Estimates from a network trained on simulations for possibly hypothetical materials.

crystal; space group; theory; formation energy [eV/atom]
MnIn2IO8; Cmmm; ML-r²SCAN; -1.34
Zr10Ta3P2; P4/mmm; ML-r²SCAN; -0.37
CsFeO₃; R-3c; ML-r²SCAN; -1.33
La₅Ge₃N; Pnma; ML-r2SCAN+rVV10; -1.10
Pt₂WSn; I4/mmm; ML-r²SCAN; -0.10
Ni₆Ag₅Sb; Pmmm; ML-r²SCAN; 0.13
CsK3PO3N; P21; ML-r²SCAN; -1.71
Ac₂UP₂N₂; R-3m; ML-r²SCAN; -1.55
PSb₂; P4/nmm; ML-r2SCAN+rVV10; 0.15
YPtBi; Pnma; ML-r²SCAN; -0.95
Zn₂VO₄; P4₁22; ML-HSE06; -1.98
NiCr2O7; P-1; ML-r2SCAN+U; -1.53